Estimates for ideal, clean interfaces

Calculations on I-42m Cu2ZnSiTe4 (001) covered by P4/mmm TiAlN2 (110) [rock salt (100)] with estimated r2SCAN+rVV10 (remark: this method failed a lab check: work of separation) yield an interface separation energy of 1 J/m2.
Calculations on Ccce AuSn4(010) on Fm-3m NdTe(100) with estimated r2SCAN+rVV10 yield an interface separation energy of 1.2 J/m2.
Calculations on Ag(111) on C-ended Ti3AlC(111) (antiperovskite structure) with estimated r2SCAN+rVV10 (remark: this method has passed no lab check, and failed one on pairs that react) yield a work of interfacial separation per unit area of 2.3 J/m2.
Calculations on R-3m YOF (0001) covered by P6_3/mmc Hf (10-11) with estimated r2SCAN+rVV10 (remark: this method failed a lab check: work of separation) yield an interface separation energy of 0.9 J/m2.
Calculations on P-43m Cu3TaS4 (100) covered by Fd-3m YIr2 (100) with estimated r2SCAN+rVV10 (remark: this method failed a lab check: work of separation) yield an interface separation energy of 2.3 J/m2.
Calculations on P6_3/mmc Be (0001) covered by P6_3/mmc Co (10-10) with estimated r2SCAN+rVV10 yield an interface separation energy of 4.2 J/m2.
Calculations on Cmce Ga (100) covered by P6/mmm YB2 (10-10) with estimated r2SCAN+rVV10 yield an interface separation energy of 2.8 J/m2.
Calculations on I-42d CuGaTe2 (110) covered by Fm-3m Al (110) with estimated r2SCAN+rVV10 (remark: this method failed a lab check: work of separation) yield an interface separation energy of 0.8 J/m2.
With estimated r2SCAN+rVV10, we obtain for I4/mmm TiAl3 (112) covered by I4/m Ti5Te4 (100) an interface separation energy of 1 J/m2.
Calculations on P6_3mc InN (10-10) covered by Pmc2_1 InGaN2 (100) [wurtzite (11-20)] with estimated r2SCAN+rVV10 yield an interface separation energy of 2 J/m2.
Calculations on Pm-3m TiRe (100) covered by P6_3/mmc Cd (0001) with estimated r2SCAN+rVV10 yield an interface separation energy of 2.8 J/m2.
With estimated r2SCAN+rVV10, we obtain for P4/nmm LaSF (001) covered by Fm-3m TaC (100) (remark: this method failed a lab check: work of separation) an interface separation energy of 0.8 J/m2.
With estimated r2SCAN+rVV10, we obtain for F-43m CuCl (110) covered by Fd-3m HfW2 (110) (remark: this method failed a lab check: work of separation) an interface separation energy of 2.7 J/m2.
With estimated r2SCAN+rVV10, we obtain for R-3 Mo3Te4 (01-12) covered by Fm-3m Cu (100) an interface separation energy of 1.1 J/m2.
With estimated r2SCAN+rVV10, we obtain for Cmcm HfSi2 (010) covered by I4/mmm In (001) an interface separation energy of 2.1 J/m2.
With estimated r2SCAN+rVV10, we obtain for Fm-3m Yb (110) covered by I4/mmm Y2BiO2 (101) an interface separation energy of 1.8 J/m2.
With estimated r2SCAN+rVV10, we obtain for I4/mmm K2UO4 (001) covered by Im-3m Mo (110) (remark: this method failed a lab check: work of separation) an interface separation energy of 0.6 J/m2.
With estimated r2SCAN+rVV10, we obtain for Fm-3m NaH (100) covered by P2_13 RuSi (110) an interface separation energy of 1 J/m2.
Calculations on P4mm BaTiO3 (100) covered by Pm-3m ThRh3 (100) with estimated r2SCAN+rVV10 (remark: this method failed a lab check: work of separation) yield an interface separation energy of 2.9 J/m2.
With estimated r2SCAN+rVV10, we obtain for Fm-3m RbBr (100) covered by Pm-3m TmTl (110) (remark: this method failed a lab check: work of separation) an interface separation energy of 0.4 J/m2.
With estimated r2SCAN+rVV10, we obtain for the Sn (100)/VSi-ended V3Si (001) interface (remark: this method has passed no lab check, and failed one on pairs that react) a work of interfacial separation per unit area of 2.4 J/m2.
Calculations on Pbcn W2C (010) covered by Cmcm HfGe2 (010) with estimated r2SCAN+rVV10 yield an interface separation energy of 3.8 J/m2.
Calculations on Pm-3m TiIr3 (100) covered by R-3m B13C2 (01-12) with estimated r2SCAN+rVV10 yield an interface separation energy of 5.7 J/m2.
Calculations on Fm-3m HfO2 (111) covered by C2/c Li3TaO4 (001) with estimated r2SCAN+rVV10 yield an interface separation energy of 1.4 J/m2.